Surrogate-model predictions

Calculations on CuAu(101) deposited on LiCl(001) with surrogate r2SCAN+rVV10 (remark: this method failed a lab check: a work of adhesion's change between two substrates) yield a W_sep of 0.4 J m⁻².
Calculations on rhombohedral Fe₂O₃(10-11) on tetragonal KAlF₄(001) with surrogate r2SCAN+rVV10 yield a W_sep of 0.38 J m⁻².
Calculations on Li(110) deposited on MoB(112) with surrogate r2SCAN+rVV10 (remark: this method has passed no lab check, and failed one on pairs that react) yield a W_sep of 2.39 J m⁻².
With surrogate r2SCAN+rVV10, we obtain for orthorhombic V₂C(110) on hexagonal CdSe(11-20) (remark: this method failed a lab check: work of separation) a W_sep of 2.47 J m⁻².
Calculations on P-31m Ta2N(11-2-1) on P63/mmc Ti(10-10) with surrogate r2SCAN+rVV10 yield a W_sep of 4.79 J m⁻².
Calculations on R-3c Ni3C(11-23) on C2/m Hf2Te(001) with surrogate r2SCAN+rVV10 yield a W_sep of 2.38 J m⁻².
Calculations on orthorhombic W₂C(010) on α-V₃S(101) with surrogate r2SCAN+rVV10 yield a W_sep of 5.15 J m⁻².
Calculations on Fm-3m ErAs(100) on P4/nmm BaZrN2(001) with surrogate r2SCAN+rVV10 (remark: this method failed a lab check: work of separation) yield a W_sep of 1.2 J m⁻².